These calculated values have been blurred a little, so none is exact.

[approximate PBE0] The transition level ε(0/2−) measured from the VBM for the Ge–Ge complex (Ge$_\text{Y}$–Ge$_\text{Y}$) in cubic yttrium oxide (Ia$\bar{3}$, cubic) is 4.11 eV.
Approximate r2SCAN (VASP, relaxed) segregation energy relative to the bulk for Se for Si in plane 2 (site 1, with 1 Ti and 4 Si as neighbours) at a contact of amorphous Ti0.50Si0.50 on Si, sample 2: about -1.7 eV.
In the approximate DFT (r2SCAN) description of C on N's site next to Mn on Ga's site in wurtzite GaN (P63mc), the transition level ε(1−/2−) measured from the VBM is about 2.17 eV.
Property: E$_{mig}$ for 3D diffusion; system: migration of the Li interstitial in zinc-blende indium phosphide (F$\bar{4}$3m, cubic, +1 charge state); approximate DFT (r2SCAN) value: 0.86 eV.
Checked the approximate hybrid DFT (HSE06) pairing energy (neutral defects, positive = bound) for the K–Al complex (K$_\text{i}$–Al$_\text{Si}$) in alpha-quartz silica and got about 7.26 eV.
Next is monolayer LaOCl stacked on monolayer BiOBr (remark: this method failed a lab check: barrier for holes), where approximate r2SCAN+rVV10 with HSE06 band edges puts the band offset VBM(BiOBr) − VBM(LaOCl) at 0.4 eV.
Q: What is the approximate hybrid DFT (HSE06) pairing energy (neutral defects, positive = bound) for the Ti–Hf complex (Ti$_\text{In}$–Hf$_\text{In}$) in bixbyite indium oxide? A: about 0.2 eV.
Approximate dielectric-dependent hybrid+SOC predicts the band offset CBM(BaZr$_{0.75}$Hf$_{0.25}$O$_{3}$) − CBM(LaYO$_{3}$) for LaYO$_{3}$/BaHf$_{0.25}$Zr$_{0.75}$O$_{3}$ (substrate: LaYO$_{3}$(001)) (remark: this method failed a lab check: barrier for electrons) to be -2.1 eV.
For reference, the approximate hybrid DFT (HSE06) metastable transition level ε(1+/0) measured down from the CBM for the Cl–As complex (Cl$_\text{i}$–As$_\text{Si}$) in diamond cubic silicon is about 0.35 eV.
For Cd replacing Al, Ga or In at the interface of In$_{0.5}$Al$_{0.5}$As grown on (001) In$_{0.5}$Ga$_{0.5}$As (2D concentration of 1.44×10¹⁴ atoms per cm²), the approximate hybrid DFT (HSE06) bulk-to-interface segregation energy ΔE$_{seg}$ (In$_{0.5}$Ga$_{0.5}$As bulk reference) is -0.02 eV.
The approximate DFT (r2SCAN) prediction for the diffusivity activation energy E$_{A}$ of vacancy-mediated W diffusion on the Ag sublattice in fcc silver (Fm$\bar{3}$m, cubic) (remark: The lowest form has the vacancy as far from the guest as the definition allows, so they may repel, and be kept together only by the definition) is 2.2 eV.
If approximate DFT (r2SCAN) is used for the C–As complex (C$_\text{i}$–As$_\text{Si}$) in diamond cubic silicon (remark: at or just beyond a band edge in HSE06), the resulting transition level ε(2+/1+) measured from the VBM is -0.27 eV.
The Φ$_{Bn}$ shift obtained with approximate HSE06+SOC for P for Si in the film (site 4, with 5 Ti and 3 Si as neighbours) at a contact of amorphous Ti0.50Si0.50 on Si, sample 14 is about 0.05 eV.
With the approximate r2SCAN+rVV10 with HSE06 band edges functional, the band offset CBM(ZnTe) − CBM(BiInO$_{3}$) for ZnTe(110) on BiInO$_{3}$(010) works out to -0.4 eV.
For a system consisting of the tin dopant replacing silicon at site 1 of atomic plane 3 (coordinated by 4 Si) at the interface between silicon and amorphous Ti$_{0.50}$Si$_{0.50}$, sample 7, the approximate r2SCAN (VASP, unrelaxed, k points: 4, spin orbit: False) Φ$_{Bn}$ shift is 0.0 eV.
For the N–N complex (N$_\text{O}$–N$_\text{O}$) in IGZO (InGaZnO$_{4}$) (P2/m, monoclinic, compositionally ordered alloy), approximate hybrid DFT (HSE06) gives the pairing energy (neutral defects, positive = bound) as about 0.3 eV.
If you need the 3D migration energy E$_{m}$ (upper bound) for Sb migration by the interstitial mechanism in LiTaO3 (R3c, rhombohedral, charge +3), approximate DFT (r2SCAN) gives about 4.16 eV.
Our approximate hybrid DFT (HSE06) estimate of the pairing energy (W$_\text{Hf}^{2+}$ + V$_\text{Hf}^{1-}$ ⇌ (W$_\text{Hf}$-V$_\text{Hf}$)$^{1+}$, positive = bound) for W on Hf's site next to a vacancy of Hf in HfZrO4 (Pc, an ordered alloy) (remark: the host may rearrange around W_Hf–v_Hf(+1); W_Hf–v_Hf can rearrange into a lower defect; the host may rearrange around v_Hf(-1); v_Hf can rearrange into a lower defect; a level of W_Hf–v_Hf may be missing) is about 0.8 eV.
